# Predictions of a model fitted to DFT (not first-principles results)

## (0001)-oriented CuGa₃La₂ surface [P6̄m2]
ML-r2SCAN results
surface energy: 1.2 J/m²